Properties predicted by machine learning for real and hypothetical materials (not calculations)

With ML-r2SCAN meta-GGA, we obtain for Hf2Sc4Ir3Rh (space group P-3m1) a plasma frequency ω_p of 3.91 eV.